Formula; Symmetry; Functional; Remark; Result
Mn(HSO4)2·H2O; P21/c; ML-r2SCAN+U; without LO-TO splitting; highest optical phonon frequency at Γ 3401 cm^-1
Sb7As4Bi; C2/m; ML-r²SCAN; -; plasma frequency 2.74 eV